Ag2HfMoN4 in Pc, monoclinic by ML-r²SCAN => εs 22.0
MgPtUO6 in P-31c, trigonal by ML-r²SCAN => εs 14.6
12R-Ba4ZrRu3O12 by ML-r2SCAN and PBEsol+U => εs 35.3
YTaCo2Sb2 in Cmm2, orthorhombic by ML-r2SCAN and r2SCAN+rVV10 => εs 25.3